Estimates, from a fitted model

Columns: ML-estimated band gap [eV]; ML-estimated T_m [kelvins]
Cu1.85Zn1.1SnS2.87O1.23: 1.46 1214
Si0.4Ge0.6C: 2.64 2107
Cs2Te0.4Ge0.6Cl6: 2.98 800
Mg2AgAlO4: 3.56 1854
Rb4SnTe4: 1.71 913
MnVSbO5: 1.76 1403
Al2LaCoO6: 2.60 2041
CsSrAsS4 (Pnma): 2.84 1024
Sr3Nb2O8: 5.13 2003
Nb0.5Ta0.5CuO3: 1.95 1421
NaZn2BI2O3: 5.23 1054
Mg4Ga4SnSe12: 2.30 1159
ZnInAsO (P4/nmm): 1.03 1386
AlB14O: 2.07 2113
Na2MgSn3Se8: 1.84 868
GdTbS3 (Cmcm): 2.12 1877